the Rh(111)/single-layer MoSSe (Se side down) junction was studied in ML-r²SCAN+rVV10 with HSE06 band edges (remark: this method failed a lab check), where its electron barrier equals 1.05 eV.
Within ML-r²SCAN+rVV10, Bi$_2$TeSeCl$_2$ [P3m1] is found to have a mean electron effective mass of 0.32 m_e.
amorphous S$_{50}$Te$_{46}$Si$_4$ was studied in ML-r²SCAN+rVV10 (remark: a learned potential made the glass), where its density equals 4.12 g/cm³.
Rh$_2$Ge/diamond(110) was studied in ML-r2SCAN, where its interface energy equals 4.25 J/m².
Within ML-r²SCAN+D3, amorphous S$_{64}$Si$_{22}$Ge$_{14}$ (remark: a learned potential made the glass) is found to have a predicted gap without tail states of 2.61 eV.
cubic NaBr(100) grown on cubic InP(110) was studied in ML-r²SCAN+rVV10 (remark: this method failed a lab check), where its work of separation equals 0.30 J/m².
Within ML-r²SCAN+rVV10, a bilayer of Li$_2$TeO$_3$ (remark: this method failed a lab check) is found to have a work of separation of 0.274 J/m².
Within ML-r2SCAN, Li2Zn6CoH9 [P-31m] is found to have a phonon-limited resistivity at 300 K of 28.5 μΩ cm.
Within ML-r²SCAN+rVV10, MnCoAsF [Pmmn] is found to have a shear modulus of 35.3 GPa.
the tetragonal InGaAs$_2$(100) [zincblende (110)]/cubic AlP(110) interface was studied in ML-r²SCAN+rVV10 with HSE06 band edges, where its valence offset (film less substrate) equals 1.15 eV.
MnSe3 [P21/m] was studied in ML-r²SCAN+rVV10 (remark: without LO-TO splitting), where its highest zone-center phonon frequency equals 300 cm-1.
Ti2WO7 [P21] (at 300 K) was studied in ML-r²SCAN+rVV10, where its isotopically pure lattice thermal conductivity equals 3.7 W/(m K).
Al6Zn2Ge [P-62m] was studied in ML-r2SCAN, where its predicted band gap equals 0.00 eV.
amorphous Al60Si21N19 oxide was studied in ML-r2SCAN (remark: a learned potential made the glass), where its static dielectric constant equals 7.30.
Within ML-r2SCAN, NbPd$_5$Al$_4$ [P4/mmm] is found to have a phonon-limited resistivity at 300 K of 13.1 μΩ cm.
RuBa on amorphous HfO2 with 4.5 O/nm² between them was studied in ML-r2SCAN (remark: a learned potential made the glass; this method failed a lab check), where its effective work function equals 3.39 eV.
Within ML-HSE06, a Fe-on-Li substitution (FeLi) in Li$_5$AlO$_4$ (pentalithium aluminate) [Pbca] (remark: further charges may be stable) is found to have a transition level above valence band (+1/0) of 4.91 eV.
Within ML-r²SCAN+rVV10, Re(0001) on SiO2(0001) (quartz structure) (remark: this method failed a lab check) is found to have a work of separation of 0.33 J/m².
Within ML-r²SCAN+rVV10, a (010) slab of Ag$_2$ZnSnTe$_3$S [Cm] is found to have a surface energy of 0.45 J/m2.
Within ML-r2SCAN, CeAu2Al2 [I4/mmm] is found to have a bulk modulus of 103 GPa.
Within ML-r²SCAN+rVV10 with HSE06 band edges, the rock-salt MgO(100)/orthorhombic SrN$_6$(001) interface is found to have a valence offset (film less substrate) of 0.90 eV.
orthorhombic LaGaO$_3$(100) grown on tetragonal Bi$_2$O$_2$Se(112), lattice match 3 was studied in ML-r²SCAN+rVV10 (remark: this method failed a lab check), where its work of separation equals 1.11 J/m².
Within ML-HSE06+SOC, the interface of In$_{0.125}$Al$_{0.3125}$Ga$_{0.5625}$N with AlN, (0001) orientation, at the in-plane lattice constant of Al$_{0.1875}$Ga$_{0.8125}$N (remark: this method failed a lab check) is found to have an electron barrier from the first layer into the second of 1.42 eV.
ZrTiCu [P4/nmm] was studied in ML-r2SCAN, where its phonon-limited resistivity at 300 K equals 35.2 μΩ cm.
Within ML-r²SCAN+U, Ra4Ta2NiSnO12 [R3] is found to have a mean electron effective mass of 2.8 m_e.
Within ML-HSE06+SOC, the interface of AlGaAs (Al fraction 0.3125) with MgS, (001) orientation, at the in-plane lattice constant of AlAs$_{0.75}$P$_{0.25}$ (remark: this method failed a lab check) is found to have a hole barrier from the first layer into the second of 2.44 eV.
Within ML-r2SCAN, a (12-32) slab of V$_3$Os$_5$CuGe [R3m] is found to have a work function of 4.60 eV.
A (130) slab of RbLiSi$_2$O$_5$ [Cmcm] was studied in ML-r2SCAN, where its surface energy equals 0.85 J/m2.
Zr5Nb3N8 [Im-3m] was studied in ML-r2SCAN, where its bulk modulus equals 285 GPa.
Within ML-r2SCAN, BaCa$_3$Al$_2$Ag$_4$ [Pm] is found to have a bulk modulus of 40.4 GPa.
CaHfAl4 [P4/nmm] was studied in ML-r2SCAN, where its bulk modulus equals 72 GPa.
A (0001) slab of Dy$_3$Y$_2$Co$_7$ [R-3m] was studied in ML-r2SCAN, where its surface energy equals 1.25 J/m2.